| formula | symmetry | system | method | ionisation energy [eV] |
|---|---|---|---|---|
| MgN$_{2}$Ti | No. 194 | (0001) surface | ML-DFT-r2SCAN | 3.1 |